Surrogate-model predictions (not simulated directly).

* Ca3(PO4)2 in R-3m: ML-DFT-r2SCAN vibrational free energy (100 K) 82.9 meV/atom
* MnP-type RhSb: ML-DFT-r2SCAN vibrational free energy (100 K) 21.5 meV/atom
* LiGaMo2O8 in P2/c, No. 13: ML-DFT-r2SCAN vibrational free energy (100 K) 72.8 meV/atom
* Cu2(OH)3F in P2_1/m, No. 11: ML-r2SCAN+rVV10 vibrational free energy (100 K) 145.4 meV/atom
* K3Na3In2Cu2Se7 in P32: ML-r2SCAN+rVV10 vibrational free energy (100 K) 15.9 meV/atom
* GeAsPdSe3 in C2/c: ML-DFT-r2SCAN vibrational free energy (100 K) 21.0 meV/atom
* CaAl2TiO6 in P-3m1, No. 164: ML-DFT-r2SCAN vibrational free energy (100 K) 78.9 meV/atom
* Co2CdSnSe4 in Pmn2_1, No. 31: ML-DFT-r2SCAN vibrational free energy (100 K) 18.8 meV/atom
* YIr2Ni in P63/mmc: ML-DFT-r2SCAN vibrational free energy (100 K) 21.9 meV/atom
* VCrSi in Pnma: ML-DFT-r2SCAN vibrational free energy (100 K) 50.0 meV/atom
* TiRhSi in Pnma, No. 62: ML-DFT-r2SCAN vibrational free energy (100 K) 42.2 meV/atom
* NiSn2F6 in P-3: ML-r2SCAN+U vibrational free energy (100 K) 37.4 meV/atom